Surrogate-model predictions

4H-SiC, nearest-neighbor S(C)–S(C) pair / estimated HSE06 / binding energy ((S(C)-S(C))• from S(C)× + S(C)•, positive if bound): 0.33 eV